Machine-learning estimates, not calculations

estimated r2SCAN gives H hopping via vacancies in SiC in P63mc (4H, on C's site, paired with a vacancy of C, charge -2) a migration energy of 3.4 eV.